Estimated by a model fitted to DFT

1. TiSi$_2$ (010) (Cmcm)/rhombohedral Pt$_2$Te$_3$ (0001): surrogate r2SCAN+rVV10 work of separation 1.6 J/m²
2. wurtz-stannite Cu$_2$HgSiS$_4$ (010)/tetragonal MgF$_2$ (110): surrogate r2SCAN+rVV10 work of separation 0.5 J/m²
3. cubic Sc$_3$InN (111)/monoclinic Co$_2$Al$_9$ (101): surrogate r2SCAN+rVV10 work of separation 3.1 J/m²
4. hexagonal C (0001)/orthorhombic AuSn$_4$ (001): surrogate r2SCAN+rVV10 work of separation 0.3 J/m²